Properties predicted by machine learning for possibly hypothetical materials (not calculations)

When delafossite PtCoO₂(0001) deposited on orthorhombic MgB₄(001) is calculated with ML-r2SCAN+rVV10 with HSE06 band edges (remark: this method failed a lab check), the electron barrier is 0.99 eV. We ran ML-r2SCAN+rVV10 with HSE06 band edges on trigonal Ti₆O(0001) deposited on chalcopyrite AgGaTe₂(110) (remark: this method failed a lab check) and found that its electron barrier is 0.15 eV. We ran ML-r2SCAN+rVV10 with HSE06 band edges on cubic LaMg(100) deposited on monoclinic LaNbO₄(110) (remark: this method failed a lab check) and found that its electron barrier is 0.58 eV. When Fm-3m Pd(100) on R-3m RbNdO2(0001) is calculated with ML-r2SCAN+rVV10 with HSE06 band edges (remark: this method failed a lab check; 4f levels left out), the electron barrier is 4.12 eV. We ran ML-r2SCAN+rVV10 with HSE06 band edges on tetragonal Mo₂N(101) deposited on rhombohedral KPrTe₂(0001) (remark: this method failed a lab check; 4f levels left out) and found that its electron barrier is 0.25 eV. We ran ML-r2SCAN+rVV10 with HSE06 band edges on hexagonal WN(101̄0) deposited on rhombohedral Ga₂O₃(0001) (remark: this method failed a lab check) and found that its electron barrier is 1.70 eV. When cubic TaN(100) deposited on rhombohedral RbLuO₂(0001) is calculated with ML-r2SCAN+rVV10 with HSE06 band edges (remark: this method failed a lab check), the electron barrier is 4.41 eV. We ran ML-r2SCAN+rVV10 with HSE06 band edges on Pnnm CuSe2(101) on Pnnm OsAs2(001) (remark: this method failed a lab check) and found that its electron barrier is 0.78 eV. We ran ML-r2SCAN+rVV10 with HSE06 band edges on NaCl-type TbAs(100) deposited on hexagonal CdS(101̄0) (remark: this method failed a lab check; 4f levels left out) and found that its electron barrier is 0.46 eV. When tetragonal Pt₂Si(100) deposited on cubic Lu₂Ti₂O₇(100) is calculated with ML-r2SCAN+rVV10 with HSE06 band edges (remark: this method failed a lab check), the electron barrier is 1.23 eV. We ran ML-r2SCAN+rVV10 with HSE06 band edges on body-centered cubic V(100) deposited on tetragonal AgAlS₂(103) (remark: this method failed a lab check) and found that its electron barrier is 1.16 eV. When face-centered cubic Al(100) deposited on cubic LiBr(100) is calculated with ML-r2SCAN+rVV10 with HSE06 band edges (remark: this method failed a lab check), the electron barrier is 3.21 eV. We ran ML-r2SCAN+rVV10 with HSE06 band edges on pyrite-type PdAs₂(100) deposited on hexagonal WS₂(0001) (remark: this method failed a lab check) and found that its electron barrier is 0.91 eV. We ran ML-r2SCAN+rVV10 with HSE06 band edges on I41/amd YSi2(001) on P42/nmc HfO2(101) (remark: this method failed a lab check) and found that its electron barrier is 1.98 eV. When Cu3Au-type NbIr₃(110) deposited on orthorhombic perovskite BaTiO₃(100) is calculated with ML-r2SCAN+rVV10 with HSE06 band edges (remark: this method failed a lab check), the electron barrier is 0.47 eV. We ran ML-r2SCAN+rVV10 with HSE06 band edges on trigonal Ti₆O(101̄0) deposited on cubic Sc₂O₃(100) (remark: this method failed a lab check) and found that its electron barrier is 0.98 eV. We ran ML-r2SCAN+rVV10 with HSE06 band edges on Pnma IrSi(101) on P-6m2 InSe(0001) (remark: this method failed a lab check) and found that its electron barrier is 0.04 eV. We ran ML-r2SCAN+rVV10 with HSE06 band edges on hexagonal Ta₅N₆(101̄0) deposited on hexagonal GaN(112̄0) (remark: this method failed a lab check) and found that its electron barrier is 0.86 eV. When ζ-Fe2N-type W₂C(010) deposited on orthorhombic GdScO₃(001) is calculated with ML-r2SCAN+rVV10 with HSE06 band edges (remark: this method failed a lab check; 4f levels left out), the electron barrier is 2.54 eV. When body-centered cubic Ta(100) deposited on tetragonal InGaAs₂(001) [zincblende (100)] is calculated with ML-r2SCAN+rVV10 with HSE06 band edges (remark: this method failed a lab check), the electron barrier is 0.13 eV. We ran ML-r2SCAN+rVV10 with HSE06 band edges on P-6m2 MoP(10-11) on Fm-3m CdO(100) (remark: this method failed a lab check) and found that its electron barrier is -1.06 eV. When tetragonal Hf₂Ge(211) deposited on cubic GeTe(110) is calculated with ML-r2SCAN+rVV10 with HSE06 band edges (remark: this method failed a lab check), the electron barrier is 0.32 eV. We ran ML-r2SCAN+rVV10 with HSE06 band edges on orthorhombic YGe₃(010) deposited on B3 AlSb(111)B, fit 3 (remark: this method failed a lab check) and found that its electron barrier is 1.02 eV. When L12 NbRh₃(111) deposited on SiC(110) [F4̄3m], fit 2 is calculated with ML-r2SCAN+rVV10 with HSE06 band edges (remark: this method failed a lab check), the electron barrier is 0.75 eV. We ran ML-r2SCAN+rVV10 with HSE06 band edges on body-centered cubic Mo(111) deposited on bixbyite Dy₂O₃(110) (remark: this method failed a lab check; 4f levels left out) and found that its electron barrier is 1.42 eV. We ran ML-r2SCAN+rVV10 with HSE06 band edges on TiSi₂(010) [Cmcm] deposited on cubic LiBr(100) (remark: this method failed a lab check) and found that its electron barrier is 2.05 eV. We ran ML-r2SCAN+rVV10 with HSE06 band edges on A15 Nb₃Te(100) deposited on tetragonal AgLaOS(001) (remark: this method failed a lab check) and found that its electron barrier is 0.66 eV. When hexagonal TaB₂(0001) deposited on monoclinic Lu₂SiO₅(101̄) is calculated with ML-r2SCAN+rVV10 with HSE06 band edges (remark: this method failed a lab check), the electron barrier is 1.95 eV. When face-centered cubic Pt(111) deposited on orthorhombic BaCl₂(101) is calculated with ML-r2SCAN+rVV10 with HSE06 band edges (remark: this method failed a lab check), the electron barrier is 3.22 eV. We ran ML-r2SCAN+rVV10 with HSE06 band edges on C49 ZrSi₂(010) deposited on tetragonal PdS(001) (remark: this method failed a lab check) and found that its electron barrier is -0.15 eV. When inverse perovskite Ti₃AlN(110) deposited on monoclinic ZnSiO₃(110) is calculated with ML-r2SCAN+rVV10 with HSE06 band edges (remark: this method failed a lab check), the electron barrier is 1.28 eV. We ran ML-r2SCAN+rVV10 with HSE06 band edges on P-6m2 NbN(10-10) on P4/nmm NdSF(001) (remark: this method failed a lab check; 4f levels left out) and found that its electron barrier is 0.50 eV.